Task: estimate the ML-r2SCAN+rVV10 result for CoCu₂GaSb₂ (I2₁2₁2₁, No. 24).
Answer: shear modulus μ 47.7 GPa

Task: estimate the ML-DFT (r2SCAN) result for Rb₂Ti₆O₆Ga₃ (P-31m, No. 162).
Answer: shear modulus μ 42.3 GPa

Task: estimate the ML-DFT (r2SCAN) result for Y₂Al₄Co₃SiW₄ (I4/mmm, No. 139).
Answer: shear modulus μ 93 GPa

Task: estimate the ML-DFT (r2SCAN) result for La₃Cu₄As₄O₂ (I4/mmm, No. 139).
Answer: shear modulus μ 42.0 GPa